Estimates, from a fitted model

# ML-estimated band gap [eV]; ML-estimated linear thermal expansion coefficient [ppm/K]; ML-estimated formation energy [eV/atom]; ML-estimated mean atomic volume [Å³]; ML-estimated static relative permittivity
Cs1.4Rb0.6TaAgS4 is 2.8, 26.4, -1.2, 32, 6.9
Sr5Cr5O14 is 0.9, 10.8, -2.7, 12.0, 20.7
SbH5C2O2F6 is 5.2, 30.3, -1.3, 11.4, 5.3
Ca2O6RhSb is 2.0, 9.9, -2.3, 11.6, 14.6
AsRuTe is 0.80, 8.8, -0.41, 19.4, 26.6
O6ScY3 is 5.7, 8.5, -4.0, 14.1, 12.7
AlAsNd4S9 is 2.3, 12.3, -1.8, 22, 16.7
As2Cl3Cr4 is 1.4, 17.9, -0.79, 18.3, 11.4